| crystal | symmetry | case | theory | remark | result |
|---|---|---|---|---|---|
| Ba₇ZrGa₆O₁₈ | R3̄, no. 148 | vacancy on the O sublattice (V_O) | ML-HSE06 | further charges may be stable | charge-state transition level (0/-1) referenced to the VBM 4.92 eV |
| CdBa₂As₂(021) surface | Cmc2₁, no. 36 | - | ML-r2SCAN | - | surface formation energy 0.60 J/m² |
| GaSb | P63mc | N on Sb's site | ML-r2SCAN+rVV10 with HSE06 band edges | further charges may be stable | charge-state transition level (0/-1) referenced to the VBM 0.69 eV |
| W(Y) alloy at 600 K | - | - | ML-r2SCAN | - | grain boundary segregation free energy -1.87 eV |
| Y8ZnSe4S3 | I-4 | - | ML-r2SCAN | without LO-TO splitting | highest-frequency Γ mode without LO–TO splitting 275 cm⁻¹ |
| a-Hf-La-Si-O-N (cation ratio Hf:La:Si = 64:19:17, N/(N+O) = 0.19) | - | - | ML-r2SCAN+rVV10 | a learned potential made the glass | energy of formation -3.22 eV atom⁻¹ |
| BiNaS₂ | C2/c, no. 15 | - | ML-HSE06 | - | predicted Eg 1.38 eV |
| SrWO₄(001) [I4₁/a] on CaF₂(110) [Fm3̄m] | - | - | ML-r2SCAN+rVV10 with HSE06 band edges | - | ΔEv (SrWO₄ relative to CaF₂) 1.68 eV |
| Cs3Li2ScF8 | P-3m1 | - | ML-r2SCAN | without LO-TO splitting | highest-frequency Γ mode without LO–TO splitting 614 cm⁻¹ |
| ZrS₃ monolayer/ZrN(100) interface | - | - | ML-r2SCAN+rVV10 with HSE06 band edges | this method failed a lab check | electron Schottky barrier 0.19 eV |
| SrAl₄O₇(110) [C2/c] on CaHCl(001) [P4/nmm] | - | - | ML-r2SCAN+rVV10 with HSE06 band edges | - | ΔEv (SrAl₄O₇ relative to CaHCl) 0.15 eV |
| GaScZnS₄ | I4̄, no. 82 | - | ML-r2SCAN | - | bulk elastic modulus 42.6 GPa |
| AgCo₃Zr₈ | Pmma, no. 51 | - | ML-r2SCAN | - | plasma frequency 2.06 eV |
| ZnOHBr(0001) surface | P3̄m1, no. 164 | - | ML-r2SCAN+rVV10 | - | ionisation energy 7.01 eV |
| Sr2PbY2O4(BO3)2 | P21/c | (011) surface | ML-r2SCAN | - | surface formation energy 0.96 J/m² |
| ZnRu₂ | I4/mcm, no. 140 | Zn_Ru + Ru_Zn antisite pair, charge: 0 | ML-r2SCAN | - | formation energy of a pair of neighbouring anti-site defects 0.55 eV |
| PrCuS₂(110) [P2₁/c]/K₃As(0001) [P6₃/mmc] stack | - | - | ML-r2SCAN+rVV10 | this method failed a lab check | ideal work of separation (W_sep) 0.81 J/m² |
| a-Ge₀.₃₄Al₀.₃₁Ti₀.₂₈Si₀.₀₇Ox | - | - | ML-r2SCAN+rVV10 | a learned potential made the glass | Young's modulus (Y) 91 GPa |
| Pnma SrRuO3(010) on F-43m GaP(110) | - | - | ML-r2SCAN+rVV10 with HSE06 band edges | this method failed a lab check | electron Schottky barrier 1.27 eV |
| RuSc₂TeSe₆ | P1, no. 1 | - | ML-r2SCAN+rVV10 | - | predicted Eg 0.49 eV |
| PdAgF₅ | Immm, no. 71 | - | ML-r2SCAN+U | - | plasma frequency 2.04 eV |
| Ga₂O₃(100) [C2/m] on AgGaS₂(101) [I4̄2d], coincidence cell 2 | - | - | ML-r2SCAN+rVV10 with HSE06 band edges | - | ΔEv (Ga₂O₃ relative to AgGaS₂) -2.33 eV |
| amorphous Si43Ga25Se32 | - | - | ML-r2SCAN+rVV10 | a learned potential made the glass | energy of formation -0.18 eV atom⁻¹ |
| W₂ZrO₆ | Pmn2₁, no. 31 | - | ML-r2SCAN+U | - | formation energy per atom -2.56 eV atom⁻¹ |